# A fitted model's guesses for real and hypothetical materials (not calculations)

Crystal, Theory, Remark, Result
amorphous Sb73Mg14Ti13 oxide, ML-r²SCAN, a learned potential made the glass, form. energy -2.08 eV atom⁻¹
"GaSi₃/a-HfO₂, interfacial oxygen 4.5 nm⁻²", ML-r²SCAN, a learned potential made the glass; this method failed a lab check, effective work function (EWF) 3.85 eV